# Neural-network predictions for possibly hypothetical materials (not simulated directly)

ML-r2SCAN with HSE06 band edges predicts that nickel germanide in contact with 4H-SiC(000$\bar{1}$) (remark: this method failed a lab check) has an n-SBH of 1.40 eV.
ML-HSE gives Al at the Zn position (AlZn) in orthorhombic Rb$_{2}$ZnH$_{4}$ (Pnma) (remark: further charges may be stable) a (1+/0) level relative to the valence band maximum of 4.15 eV.